Approximate values from a learned model for known or invented materials (not first-principles results)

Ca2MgUO6 (P21/c)
functional: ML-r²SCAN+U
ΔE_f: -3.35 eV/atom